{"compound": "SrZn10Fe6BIr2", "space_group": "R-3m", "method": "ML-DFT-r2SCAN", "density of states at the Fermi level [per eV per atom]": 0.432}
{"compound": "HfTaNi₆", "space_group": "P4/mmm, No. 123", "method": "ML-DFT-r2SCAN", "density of states at the Fermi level [per eV per atom]": 0.655}
{"compound": "CaY₉Pd₅O₉", "space_group": "P321, No. 150", "method": "ML-DFT-r2SCAN", "density of states at the Fermi level [per eV per atom]": 0.205}
{"compound": "LaTiCo₂Sn₂Ir₂", "space_group": "P4/nmm, No. 129", "method": "ML-DFT-r2SCAN", "density of states at the Fermi level [per eV per atom]": 0.435}
{"compound": "Sr₂ZrNb₄O₉", "space_group": "P4/mmm, No. 123", "method": "ML-DFT-r2SCAN", "density of states at the Fermi level [per eV per atom]": 0.147}
{"compound": "MoMnCoSi", "space_group": "F4̄3m, No. 216", "method": "ML-DFT-r2SCAN", "density of states at the Fermi level [per eV per atom]": 0.255}
{"compound": "NiInBi4", "space_group": "P2/m", "method": "ML-r2SCAN+rVV10", "density of states at the Fermi level [per eV per atom]": 0.458}
{"compound": "Y₂Zr₁₅Al₂ZnRu₉", "space_group": "I4/mmm, No. 139", "method": "ML-DFT-r2SCAN", "density of states at the Fermi level [per eV per atom]": 0.461}
{"compound": "InAmW₄O₁₂", "space_group": "R3̄m, No. 166", "method": "ML-r2SCAN+U", "density of states at the Fermi level [per eV per atom]": 0.212}
{"compound": "HfCr₂C", "space_group": "R3̄m, No. 166", "method": "ML-DFT-r2SCAN", "density of states at the Fermi level [per eV per atom]": 0.475}
{"compound": "Ti₄ScPAs₂", "space_group": "P6̄m2, No. 187", "method": "ML-DFT-r2SCAN", "density of states at the Fermi level [per eV per atom]": 0.598}
{"compound": "Gd₃Mg₅NiSn₂Ir", "space_group": "Ibam, No. 72", "method": "ML-DFT-r2SCAN", "density of states at the Fermi level [per eV per atom]": 0.343}
{"compound": "zinc blende vanadium monotelluride", "method": "ML-r2SCAN+rVV10", "density of states at the Fermi level [per eV per atom]": 0.376}
{"compound": "La3Pt4Sn7", "space_group": "C2/m", "method": "ML-DFT-r2SCAN", "density of states at the Fermi level [per eV per atom]": 0.374}
{"compound": "La₅In", "space_group": "Cmmm, No. 65", "method": "ML-DFT-r2SCAN", "density of states at the Fermi level [per eV per atom]": 1.22}
{"compound": "NbCoB", "space_group": "Pnma, No. 62", "method": "ML-DFT-r2SCAN", "density of states at the Fermi level [per eV per atom]": 0.624}
{"compound": "Ag₂Sn", "space_group": "Pnma, No. 62", "method": "ML-DFT-r2SCAN", "density of states at the Fermi level [per eV per atom]": 0.299}
{"compound": "ScMgAgCu", "space_group": "F4̄3m, No. 216", "method": "ML-DFT-r2SCAN", "density of states at the Fermi level [per eV per atom]": 0.622}
{"compound": "Hf11In3N4", "space_group": "Fdd2", "method": "ML-DFT-r2SCAN", "density of states at the Fermi level [per eV per atom]": 0.408}
{"compound": "Ti₂MnPt₉", "space_group": "Fm3̄m, No. 225", "method": "ML-DFT-r2SCAN", "density of states at the Fermi level [per eV per atom]": 0.557}
{"compound": "Zr₃Ru₁₄Rh₇", "space_group": "Fm3̄m, No. 225", "method": "ML-DFT-r2SCAN", "density of states at the Fermi level [per eV per atom]": 0.92}
{"compound": "Ag₂BiF₆", "space_group": "Pmn2₁, No. 31", "method": "ML-DFT-r2SCAN", "density of states at the Fermi level [per eV per atom]": 0.297}
{"compound": "La₄Ga₅Ge₈Ir₄Ru₆", "space_group": "P4̄m2, No. 115", "method": "ML-DFT-r2SCAN", "density of states at the Fermi level [per eV per atom]": 0.335}
{"compound": "Sr₂RhSn₈", "space_group": "P4/mmm, No. 123", "method": "ML-DFT-r2SCAN", "density of states at the Fermi level [per eV per atom]": 0.254}
{"compound": "TiCo₂Si₂Mo₅Ir", "space_group": "R3̄m, No. 166", "method": "ML-DFT-r2SCAN", "density of states at the Fermi level [per eV per atom]": 0.551}
{"compound": "K₃Ta₁₂O₃₁", "space_group": "Pm, No. 6", "method": "ML-DFT-r2SCAN", "density of states at the Fermi level [per eV per atom]": 0.077}
{"compound": "La₁₃Ni₁₂Ge₂Sb₆Ir", "space_group": "P6̄2m, No. 189", "method": "ML-DFT-r2SCAN", "density of states at the Fermi level [per eV per atom]": 0.591}
{"compound": "Ca₂Mg₁₂Al₇", "space_group": "P3̄, No. 147", "method": "ML-DFT-r2SCAN", "density of states at the Fermi level [per eV per atom]": 0.370}
{"compound": "RhNi₂Al₃", "space_group": "P4/mmm, No. 123", "method": "ML-DFT-r2SCAN", "density of states at the Fermi level [per eV per atom]": 0.371}
{"compound": "Ti₈FeZn₃", "space_group": "Im3̄m, No. 229", "method": "ML-DFT-r2SCAN", "density of states at the Fermi level [per eV per atom]": 0.84}
{"compound": "Ca2MnRh3", "space_group": "I4/mmm", "method": "ML-DFT-r2SCAN", "density of states at the Fermi level [per eV per atom]": 0.595}
{"compound": "Sr₂Au₅Sn₃", "space_group": "Ibam, No. 72", "method": "ML-DFT-r2SCAN", "density of states at the Fermi level [per eV per atom]": 0.379}